Machine-learning estimates, not calculations

* Ir(111) on Zr-ended SrZrO3(010) (orthorhombic perovskite structure): ML-estimated r2SCAN+rVV10 (remark: this method failed a lab check: a work of adhesion's change between two substrates) separation work 1.59 J m-2
* defect chalcopyrite ZnAl2Se4(100) covered by tetragonal Cr5B3(001): ML-estimated r2SCAN+rVV10 (remark: this method failed a lab check: work of separation) ideal work of separation (W_sep) 2.18 J m-2